Surrogate-model predictions for possibly hypothetical materials (not first-principles results)

| Formula | Space group | Case | Theory | Remark | Result |
|---|---|---|---|---|---|
| junction between SrSnO₃ and LaScO₃, pseudomorphic on K₀.₅Ag₀.₅TaO₃(001) | - | - | an ML model of a dielectric-dependent hybrid + SOC | this method failed a lab check | CBO (LaScO₃ − SrSnO₃) 2.46 eV |
| C12H17NSe | P21 | - | ML-r2SCAN+rVV10 | - | hole effective mass 7.8 m_0 |
| MgAl₂TiN₄ | Pc, No. 7 | - | ML-DFT (r2SCAN) | without LO-TO splitting | highest-frequency Γ mode without LO–TO splitting 791 cm^-1 |
| Ba8AgBi5 | I-4 | (100) surface, from the bulk band edges | ML-hybrid DFT (HSE06) | - | IP 3.34 eV |